Q: What does ML-r2SCAN+rVV10 give for orthorhombic Sb₂Te in Cmm2, orthorhombic?
A: The imaginary dielectric function ε_2(633 nm) is 24.9.

Q: What does ML-r²SCAN give for tetragonal Au₉CrSi₂ in P4/mmm, tetragonal?
A: The imaginary dielectric function ε_2(633 nm) is 17.7.

Task: estimate the ML-r²SCAN result for tetragonal GaZn₆Mn in P4̄2₁m, tetragonal.
Answer: imaginary dielectric function ε_2(633 nm) 33.1

Task: estimate the ML-r²SCAN result for BaMg3Rh2 in Cmcm.
Answer: imaginary dielectric function ε_2(633 nm) 15.6

Q: What does ML-r²SCAN give for monoclinic Cu₃Pd₂Mn₄ in C2/m, monoclinic?
A: The imaginary dielectric function ε_2(633 nm) is 20.8.

Q: What does ML-r²SCAN give for PdPt8RhW2 in Amm2?
A: The imaginary dielectric function ε_2(633 nm) is 36.1.

Task: estimate the ML-r²SCAN result for Ca8Pt2Au3 in Cmmm.
Answer: imaginary dielectric function ε_2(633 nm) 10.8

Q: What does ML-r²SCAN give for cubic GaPtCuNi in F4̄3m, cubic?
A: The imaginary dielectric function ε_2(633 nm) is 16.6.

Q: What does ML-r2SCAN+rVV10 give for monoclinic Au₈Bi₇SnTh₇Y in C2/m, monoclinic?
A: The imaginary dielectric function ε_2(633 nm) is 22.0.

Task: estimate the ML-r²SCAN result for trigonal Au₄Ta₃Zr₂Sm₅N₆ in P3m1, trigonal.
Answer: imaginary dielectric function ε_2(633 nm) 14.8

Task: estimate the ML-r²SCAN result for orthorhombic Ag₃Zn₁₆Tb₂Ca in Fdd2, orthorhombic.
Answer: imaginary dielectric function ε_2(633 nm) 22.6

Q: What does ML-r²SCAN give for monoclinic Ga₈Tl₄La₃Sr₄ in P2₁, monoclinic?
A: The imaginary dielectric function ε_2(633 nm) is 23.2.

Task: estimate the ML-r²SCAN result for monoclinic Rh₁₂CuZn₂Mg₉ in C2/m, monoclinic.
Answer: imaginary dielectric function ε_2(633 nm) 12.6

Q: What does ML-r2SCAN+rVV10 give for orthorhombic SrMg₅Sb₂Pd₅Ru in Pmmn, orthorhombic?
A: The imaginary dielectric function ε_2(633 nm) is 15.3.

Q: What does ML-r²SCAN give for tetragonal SnAl₃Au₄Sr₂ in P4̄m2, tetragonal?
A: The imaginary dielectric function ε_2(633 nm) is 17.4.

Task: estimate the ML-r²SCAN result for tetragonal Ag₆Ba₂P₅ in I4/mmm, tetragonal.
Answer: imaginary dielectric function ε_2(633 nm) 8.5